Approximate values from a learned model

When Sc migration by the vacancy mechanism in Sc5V3GeB3 in R-3m (path: the easiest) is calculated with ML-r2SCAN on a learned potential's paths, the activation energy for migration is 1.00 eV.